Estimates only: a machine-learned model predicted what each named method would give, and no value below is a calculation or measurement. Some random noise has been added.

In surrogate r2SCAN, the interfacial segregation energy associated with the NiAl/Ge(110) interface with vanadium at an interstitial site (remark: an idealized interface) is about -3.0 eV.
The interfacial segregation energy for an extra Cr atom between lattice sites at the Si(111) face beneath a layer of CaAl2 (remark: an idealized interface), according to surrogate r2SCAN, is -0.6 eV.
Going by surrogate r2SCAN, the segregation energy (negative when the best interface site is more stable than a site inside the semiconductor) for a single Mo interstitial where amorphous Al2Hf2O7 meets Si(001) (remark: an idealized interface; a learned potential made the glass) should be about 0.25 eV.
For substitutional C at an interface site in the YCu5/Si(001) stack (remark: an idealized interface), the segregation energy (minimum dopant energy over interface sites minus its energy within the semiconductor) at the surrogate r2SCAN level of theory is -0.5 eV.
What does surrogate r2SCAN give for the dopant segregation energy (best interface site relative to the semiconductor interior, negative if the interface is preferred) of C on a host lattice site sitting between the PdCu3 film and the Si(110) surface (remark: an idealized interface)? -0.3 eV.
The surrogate r2SCAN dopant segregation energy for HfGe2 on Ge(001) with the Al-on-Ge substitution at the interface (remark: an idealized interface) is about -1.0 eV.
System: WGe2 on Si(001) with interstitial Pt at the interface (remark: an idealized interface); functional: surrogate r2SCAN; minimum segregation energy (interface minus semiconductor interior, at the most favourable site): about -1.52 eV.
